Estimates for ideal, clean interfaces

Pd(111) bonded to Ti2N(111) (anti-rutile type) was studied in ML-r2SCAN+rVV10 (remark: this method has passed no lab check, and failed one on pairs that react), where its work of separation (WoS) equals 4 J m-2.
a Nb6C5(110)/Tl(10-11) stack was studied in ML-r2SCAN+rVV10, where its work of interfacial separation equals 1.74 J m-2.
Within ML-r2SCAN+rVV10, P63mc Ru7B3(11-20) on Pnma Ru2Si(010) is found to have a work of interfacial separation of 4.86 J m-2.
Within ML-r2SCAN+rVV10, an YB6(111)/Mg2GeO4(111) stack (remark: this method failed a lab check: work of separation) is found to have a work of interfacial separation of 2.16 J m-2.
Within ML-r2SCAN+rVV10, a PrH2(111)/ScBO3(10-11) stack (remark: this method failed a lab check: work of separation) is found to have a work of interfacial separation of 0.96 J m-2.
a RbNdS2(10-14)/ferroelectric orthorhombic HfO2(110) stack was studied in ML-r2SCAN+rVV10, where its work of interfacial separation equals 1.08 J m-2.
Within ML-r2SCAN+rVV10, Fm-3m Cu(111) on P4/nmm PaAs2(001) is found to have a work of interfacial separation of 2.05 J m-2.
Within ML-r2SCAN+rVV10, Ga(010) bonded to Si-terminated Mo3Si(110) (A15 type) (remark: this method has passed no lab check, and failed one on pairs that react) is found to have a work of separation (WoS) of 2.02 J m-2.
Within ML-r2SCAN+rVV10, a Ni2Si(101)/GeS(100) stack (remark: this method failed a lab check: work of separation) is found to have a work of interfacial separation of 1.59 J m-2.
a Pb(100)/TlInTe2(100) stack was studied in ML-r2SCAN+rVV10 (remark: this method failed a lab check: work of separation), where its work of interfacial separation equals 0.44 J m-2.
Within ML-r2SCAN+rVV10, Li(110) bonded to KTaO3(110) (cubic perovskite type) (remark: this method failed a lab check: a work of adhesion's change between two substrates) is found to have a work of separation (WoS) of 1.44 J m-2.
Within ML-r2SCAN+rVV10, an YCo5(11-21)/NbRu(101) stack is found to have a work of interfacial separation of 4.38 J m-2.